Estimated by a model fitted to DFT

compound & functional & remark & work of interfacial separation [J/m²] \\
\hline
NaInSe2(10-14) (R-3m) covered by Sb2Se3(101) (Pnma) & ML-predicted r2SCAN+rVV10 & - & 0.3 \\
Gd2BiO2(103) (I4/mmm) covered by HfGe2(010) (Cmcm) & ML-predicted r2SCAN+rVV10 & - & 1.7 \\
NdRhO3(001) (Pnma) covered by ScAl3(110) (Pm-3m) & ML-predicted r2SCAN+rVV10 & this method failed a lab check: work of separation & 4.5 \\
Ta(110) (Im-3m) covered by Ni3Se2(11-20) (R32) & ML-predicted r2SCAN+rVV10 & - & 4.7 \\
ZnSe(100) (F-43m) covered by YPt3(100) (Pm-3m) & ML-predicted r2SCAN+rVV10 & this method failed a lab check: work of separation & 2.2 \\
YB2(11-20) (P6/mmm) covered by Li(100) (Im-3m) & ML-predicted r2SCAN+rVV10 & - & 1.7 \\
BaTiO3(11-20) (R3m) covered by Ag2SO4(011) (Fddd) & ML-predicted r2SCAN+rVV10 & - & 1.3 \\
RbHoSe2(10-11) (R-3m) covered by YSi(001) (Cmcm) & ML-predicted r2SCAN+rVV10 & this method failed a lab check: work of separation & 0.8 \\